Machine-learning estimates, not calculations

When a nearest-neighbor As_O–P_O pair in monoclinic Ga2O3 is calculated with ML-HSE06 (remark: shallow levels aren't counted), the transition level above valence band (0/-2) is 3.54 eV.

We ran ML-predicted HSE06 on a nearest-neighbor F_As–Fe_Ga pair in zinc-blende GaAs and found that its binding energy (positive if they attract) (F_As(0) + Fe_Ga(-1) → F_As–Fe_Ga(-1)) is 0.7 eV.

We ran ML-predicted HSE06 on a nearest-neighbor Ge_Zr–Na_Zr pair in baddeleyite (ZrO2) and found that its binding energy (positive if they attract) (between neutral defects) is 1.47 eV.

When Ca on Sc's site next to interstitial Cr in cubic Sc2O3 (Ia-3) is calculated with ML-HSE06 (remark: shallow levels aren't counted), the transition level above valence band (0/-1) is 4.54 eV.

We ran ML-predicted HSE06 on a nearest-neighbor Mg_Al–Sr_Al pair in wurtzite AlN (P63mc, #186) and found that its binding energy (positive if they attract) (Mg_Al(-1) + Sr_Al(+1) → Mg_Al–Sr_Al(0)) is 0.78 eV.

When Y on Si's site next to interstitial O in beta-Si3N4 (P63/m) is calculated with estimated HSE06 (remark: shallow levels aren't counted), the transition level above valence band (+1/0) is 0.31 eV.

When a nearest-neighbor Cu_Sn–F_i pair in cassiterite (SnO2) is calculated with ML-predicted HSE06, the binding energy (positive if they attract) (Cu_Sn(+1) + F_i(0) → Cu_Sn–F_i(+1)) is 0.72 eV.

We ran ML-estimated r2SCAN on sulfur diffusing interstitially in GaN (P63mc, #186) (wurtzite, doubly negative) and found that its migration barrier is 1.32 eV.

We ran surrogate HSE06 on Na on Ga's site next to a vacancy of Ga in zinc-blende GaP (F-43m) (remark: shallow levels aren't counted) and found that its transition level above valence band (-2/-3) is 1.33 eV.

We ran ML-estimated HSE06 on a nearest-neighbor Ca_In–V_In pair in bixbyite In2O3 (Ia-3, #206) (remark: shallow levels aren't counted) and found that its transition level above valence band (+2/+1) is 0.38 eV.

When a nearest-neighbor Zr_Ti–Cr_i pair in anatase TiO2 is calculated with ML-estimated HSE06 (remark: shallow levels aren't counted), the transition level above valence band (+4/+3) is 1.52 eV.

When a nearest-neighbor Cl_O–Fe_i pair in A-La2O3 is calculated with surrogate HSE06, the binding energy (positive if they attract) (Cl_O(0) + Fe_i(-2) → Cl_O–Fe_i(-2)) is 0.58 eV.